These calculated values have been blurred a little, so none is exact

monoclinic HfO2, Li atom at an interstitial site beside C replacing an O atom
functional: approximate HSE06
remark: at or just beyond a band edge in HSE06
-1/-3 level below the conduction band minimum: 0.12 eV

GaN (space group P63mc), vacancy-mediated Be diffusion, wurtzite, on Ga's site, paired with a vacancy of Ga, charge -4
functional: approximate r2SCAN
remark: The guest and the vacancy have formal charges of one sign, so they may repel, and be kept together only by the definition
migration barrier (within the (0 0 1) plane): 2.26 eV